# Values estimated by a neural network for known or invented materials

glassy silicon aluminum magnesium oxide (Al/(Si+Al+Mg) = 0.37, Mg/(Si+Al+Mg) = 0.17) was studied in ML-HSE06 (remark: a learned potential made the glass), where its predicted energy gap including band tails equals 5.49 eV. glassy SiTaON (18.6 at.% Si, 14.6 at.% Ta, 53.5 at.% O and 13.4 at.% N) was studied in ML-HSE06 (remark: a learned potential made the glass), where its predicted energy gap including band tails equals 3.59 eV. glassy silicon aluminum lanthanum oxide (Al/(Si+Al+La) = 0.3, La/(Si+Al+La) = 0.08) was studied in ML-r²SCAN (remark: a learned potential made the glass), where its predicted energy gap including band tails equals 4.35 eV. amorphous Ge20Te41Se39 was studied in ML-HSE06 (remark: a learned potential made the glass), where its predicted Eg excluding tail states equals 1.68 eV. Within ML-r²SCAN+D3, glassy As–Se–S (42 at.% As, 9 at.% Se and 49 at.% S) (remark: a learned potential made the glass) is found to have a predicted Eg excluding tail states of 1.97 eV. glassy TaScAlON (16 at.% Ta, 14.9 at.% Sc, 7.3 at.% Al, 39 at.% O and 22.9 at.% N) was studied in ML-r²SCAN (remark: a learned potential made the glass), where its predicted energy gap including band tails equals 2.75 eV. glassy Ge–Si–Sb–Te (10 at.% Ge, 13 at.% Si, 34 at.% Sb and 43 at.% Te) was studied in ML-r²SCAN+D3 (remark: a learned potential made the glass), where its predicted Eg excluding tail states equals 1.03 eV. amorphous S oxynitride with 12% N was studied in ML-r²SCAN (remark: a learned potential made the glass), where its predicted energy gap including band tails equals 3.42 eV. glassy lanthanum tantalum silicon oxide (Ta/(La+Ta+Si) = 0.41, Si/(La+Ta+Si) = 0.13) was studied in ML-HSE06 (remark: a learned potential made the glass), where its predicted energy gap including band tails equals 5.13 eV. glassy lanthanum aluminum silicon oxide (Al/(La+Al+Si) = 0.13, Si/(La+Al+Si) = 0.12) was studied in ML-HSE06 (remark: a learned potential made the glass), where its predicted energy gap including band tails equals 5.07 eV. amorphous Si82Al15Ta3 oxide was studied in ML-r²SCAN (remark: a learned potential made the glass), where its predicted energy gap including band tails equals 4.61 eV. Within ML-r²SCAN+D3, glassy Ge–As–Te–Se (9 at.% Ge, 31 at.% As, 11 at.% Te and 49 at.% Se) (remark: a learned potential made the glass) is found to have a predicted Eg excluding tail states of 1.56 eV. glassy silicon lanthanum aluminum oxide (La/(Si+La+Al) = 0.22, Al/(Si+La+Al) = 0.04) was studied in ML-r²SCAN (remark: a learned potential made the glass), where its predicted energy gap including band tails equals 4.50 eV. Within ML-r²SCAN, glassy magnesium tantalum silicon oxide (Ta/(Mg+Ta+Si) = 0.25, Si/(Mg+Ta+Si) = 0.04) (remark: a learned potential made the glass) is found to have a predicted energy gap including band tails of 3.93 eV. glassy Ge–Se–S (34 at.% Ge, 56 at.% Se and 10 at.% S) was studied in ML-HSE06 (remark: a learned potential made the glass), where its predicted Eg excluding tail states equals 2.25 eV. Within ML-r²SCAN, amorphous Si72V28 oxide (remark: a learned potential made the glass) is found to have a predicted energy gap including band tails of 3.35 eV. Within ML-r²SCAN+D3, glassy As–Te–Se (13 at.% As, 57 at.% Te and 30 at.% Se) (remark: a learned potential made the glass) is found to have a predicted Eg excluding tail states of 1.03 eV. Within ML-HSE06, glassy Si–As–Se (10 at.% Si, 25 at.% As and 65 at.% Se) (remark: a learned potential made the glass) is found to have a predicted Eg excluding tail states of 2.43 eV. Within ML-r²SCAN+D3, glassy Ge–Si–As–Te–Se (10 at.% Ge, 10 at.% Si, 48 at.% As, 4 at.% Te and 28 at.% Se) (remark: a learned potential made the glass) is found to have a predicted Eg excluding tail states of 1.46 eV. Within ML-HSE06, amorphous Ga21Si14Ge11Se54 (remark: a learned potential made the glass) is found to have a predicted Eg excluding tail states of 2.32 eV. amorphous Si64Al31Sr5 oxide was studied in ML-HSE06 (remark: a learned potential made the glass), where its predicted energy gap including band tails equals 5.76 eV. glassy silicon aluminum lanthanum oxide (Al/(Si+Al+La) = 0.42, La/(Si+Al+La) = 0.12) was studied in ML-r²SCAN (remark: a learned potential made the glass), where its predicted energy gap including band tails equals 4.28 eV. Within ML-r²SCAN, amorphous Al53La37Si10 oxide (remark: a learned potential made the glass) is found to have a predicted energy gap including band tails of 4.21 eV. glassy Ga–As–Te–Se (27 at.% Ga, 5 at.% As, 4 at.% Te and 64 at.% Se) was studied in ML-HSE06 (remark: a learned potential made the glass), where its predicted Eg excluding tail states equals 2.01 eV. glassy SiTaON (23.2 at.% Si, 12 at.% Ta, 41.5 at.% O and 23.3 at.% N) was studied in ML-r²SCAN (remark: a learned potential made the glass), where its predicted energy gap including band tails equals 2.38 eV. glassy Ge–As–Sb–Te (9 at.% Ge, 25 at.% As, 19 at.% Sb and 47 at.% Te) was studied in ML-HSE06 (remark: a learned potential made the glass), where its predicted Eg excluding tail states equals 1.30 eV. glassy Ge–As–Te (21 at.% Ge, 41 at.% As and 38 at.% Te) was studied in ML-r²SCAN+D3 (remark: a learned potential made the glass), where its predicted Eg excluding tail states equals 1.07 eV. Within ML-HSE06, glassy SiScON (27.1 at.% Si, 11.1 at.% Sc, 43.9 at.% O and 17.9 at.% N) (remark: a learned potential made the glass) is found to have a predicted energy gap including band tails of 4.33 eV. Within ML-r²SCAN, amorphous Si40Mg32La28 oxide (remark: a learned potential made the glass) is found to have a predicted energy gap including band tails of 4.38 eV. glassy Si–Sb–Te–Se (23 at.% Si, 10 at.% Sb, 8 at.% Te and 59 at.% Se) was studied in ML-HSE06 (remark: a learned potential made the glass), where its predicted Eg excluding tail states equals 2.47 eV. amorphous As74Al24Ti2 oxide was studied in ML-HSE06 (remark: a learned potential made the glass), where its predicted energy gap including band tails equals 4.59 eV. Within ML-HSE06, amorphous Sb20Ge8Se30Te42 (remark: a learned potential made the glass) is found to have a predicted Eg excluding tail states of 1.46 eV.